A fitted model's guesses for materials that may not exist

an ML model of a dielectric-dependent hybrid + spin-orbit coupling run on β-Al₁.₂₅Ga₀.₇₅O₃/β-In₀.₂₅Ga₁.₇₅O₃ heterojunction, strained to β-Al₀.₇₅Ga₁.₂₅O₃ (010) (remark: this method failed a lab check) finished: hole barrier from the first layer into the second layer = -0.07 eV
ML-r2SCAN+rVV10 run on Pm-3m CoAl(110) on F-43m InP(110) (remark: this method failed a lab check) finished: work of separation W_sep = 2.05 J m⁻²
ML-DFT-r2SCAN run on zirconium tantalum carbide (Zr₂TaC₂) (P1̄, No. 2) finished: free-carrier plasma frequency = 3.48 eV
ML-r2SCAN with hybrid band edges run on Sr₀.₅Si₀.₅O₀.₉₁N₀.₃₉ on 4H-SiC (remark: a learned potential made the glass; this method failed a lab check) finished: electron barrier from the semiconductor into the insulator = 0.97 eV
ML-DFT-HSE06 run on Mg₂SnGeN₄(110) slab (Pmn2₁, No. 31), from the bulk band edges finished: E_vac − E_VBM = 5.54 eV
ML-DFT-r2SCAN run on amorphous As63La30Y7 oxide (remark: a learned potential made the glass) finished: form. energy = -2.53 eV/atom
ML-r2SCAN+rVV10 run on ScSiSnIrS₆ (P1̄, No. 2) finished: estimated E_gap = 1.30 eV
ML-DFT-r2SCAN run on NaSi₂N₃ (Imm2, No. 44) finished: electron band mass = 0.50 m0
ML-r2SCAN+U run on Ac₆La₄GaFeO₁₈ (P3̄m1, No. 164) finished: modulus of rigidity = 56 GPa
ML-DFT-r2SCAN run on Mn-Au-Zn compound MnAu₆Zn (Cmce, No. 64), (110) face finished: E_vac − EF = 4.79 eV
ML-r2SCAN+rVV10 run on calcium gold phosphide (Ca₂AuP) (R3̄m, No. 166) (remark: without LO-TO splitting) finished: highest phonon wavenumber at q = 0 (without LO–TO splitting) = 256 cm^-1
ML-r2SCAN+rVV10 with HSE06 band edges run on Ru(112̄0)/ML HfS₂ junction (remark: this method failed a lab check) finished: Ec − EF at the interface = 0.63 eV